Estimates, from a fitted model

Columns: ML-estimated band gap [eV]; ML-estimated thermal conductivity [W m⁻¹ K⁻¹]; ML-estimated high-frequency dielectric constant
K10Hg4Ge4S17: 2.8 0.71 4.3
K2GeTeO6: 4.1 3.7 3.0
Cs1.5Rb0.5CuCl4: 2.0 0.68 3.1
GeSe0.25O0.75: 1.8 2.0 7.6
La7.9Nd0.1Nb7S22: 0.73 1.4 11
Cmce KLu2.7Yb0.3F10: 8.8 2.2 2.2
NaLa(WO3)2: 0.9 4.9 5.8
YSc(FeO3)2: 1.9 5.0 5.1